Estimated by a model fitted to DFT

crystal, space group, system, method, Eb (energy released on pairing) for (Cl_C–O_C)⁰ formed from Cl_C⁰ + O_C⁰ [eV]
4H-SiC, P63mc, Cl on C's site next to O on C's site, ML-predicted HSE06, 1.25